Output of a DFT surrogate.

Tb$_{2}$ZnPt$_{4}$Ga$_{3}$ (P$\bar{4}$m2) by ML-DFT (r2SCAN) -> permittivity at 633 nm (ε2) 13.0